Calculated results with some random noise added

alpha-Al2O3 (R-3c), nearest-neighbour configuration of F occupying one O site and Ge substituting for Al / approximate HSE06 / energy gain upon F_O(+1) + Ge_Al(+1) → F_O–Ge_Al(+2): -0.31 eV
Ga2O3 (C2/m), Mg hopping via vacancies, β-phase, on Ga's site, paired with a vacancy of Ga, charge -4 / approximate r2SCAN (remark: The guest and the vacancy have formal charges of one sign, so they may repel, and be kept together only by the definition) / activation energy for migration (along [0 1 0]): 2.26 eV
polar orthorhombic HfO2, C_O-Ti_Hf pair / approximate HSE06 / +2/-2 charge-state transition energy above the VBM: 2.82 eV
zinc-blende GaAs, Ga_As-Li_i pair / approximate HSE06 / binding energy associated with Ga_As(-1) + Li_i(+1) → Ga_As–Li_i(0): 0.45 eV
wurtzite AlN, one Si atom in place of a host Al atom and the N interstitial side by side / approximate HSE06 / +1/0 ionization level above the VBM: 1.87 eV
diamond cubic Si, 1NN complex of one Al atom in place of a host Si atom with a single Si vacancy / approximate HSE06 / binding energy (positive if they attract) (Al_Si(-1) + v_Si(-1) → Al_Si–v_Si(-2)): 0.99 eV
germanium, As on the Ge site paired with a Ga atom occupying a Ge site / approximate HSE06 / binding energy (positive if they attract) (between neutral defects): 1.11 eV
wurtzite GaN (P63mc), Mn in place of one Ga atom paired with a F atom at an interstitial site / approximate HSE06 (remark: Mn_Ga–F_i can rearrange into a lower defect) / transition level below conduction band (0/-1): 2.18 eV
HfZrO4 (Pc), W on the Hf sublattice and Ga substituting for Hf side by side, an ordered alloy / approximate HSE06 (remark: a level of Ga_Hf–W_Hf may be missing) / binding energy associated with Ga_Hf(-1) + W_Hf(+2) → Ga_Hf–W_Hf(+1): 0.44 eV
GaSb, Cr in interstitial configuration [+1], zinc-blende, unpaired electrons: 5 / approximate HSE06 / hopping barrier for long-range diffusion (in all three dimensions): 0.52 eV
beta-Si3N4 (P63/m), C occupying one N site with a single Ti atom replacing Si as its nearest neighbour / approximate HSE06 / (-1/-2) level measured from the valence band maximum: 4.9 eV
alpha-quartz SiO2 (P3221), substitutional Zr on the Si sublattice paired with an O vacancy / approximate HSE06 / association energy for Zr_Si(0) + v_O(0) → Zr_Si–v_O(0): 0.45 eV
monoclinic ZrO2 (P21/c), Mg at a site normally held by Zr as a nearest neighbour of substitutional Sc on the Zr site / approximate HSE06 / equilibrium binding energy at mid-gap: -0.3 eV
ZnS, Na in interstitial configuration [+1], zinc-blende / approximate r2SCAN / long-range migration barrier (in all three dimensions): 1.3 eV
4H-SiC, 1NN complex of an empty C lattice site with Sc substituting for Si / approximate HSE06 / transition level below conduction band (+1/0): 1.62 eV
W, Mg_W + V_W complex, bcc / approximate r2SCAN / long-range migration barrier (in all three dimensions): 1.92 eV
2H-MoS2 (P63/mmc), complex of P at a S site and Ti replacing a Mo atom / approximate HSE06 / binding energy of the -1 complex: 0.04 eV
GeO2, O-site S with an adjacent O vacancy in charge state +2, rutile / approximate r2SCAN / energy barrier for diffusion (excluding formation) (within the (0 0 1) plane): 2.35 eV